Crystal  Symmetry  Case  Functional  Work function [eV]
rhombohedral HfZn₂Os₂ intermetallic  R-3m, #166  (01-18) facet  ML-GGA-PBEsol  4.43